# Predictions of a model fitted to DFT for real and hypothetical materials

Compound & Space group & Theory & Remark & Result \\
\hline
CdRh$_{3}$ & Pm$\bar{3}$m, no. 221 & ML-r2SCAN & - & bulk modulus B 201 GPa \\
amorphous Rh$_{2}$Ca$_{2}$O$_{5}$/4H-SiC & - & ML-r2SCAN with hybrid band edges & a learned potential made the glass; this method failed a lab check & conduction band offset (CBO, barrier for electrons) -0.45 eV \\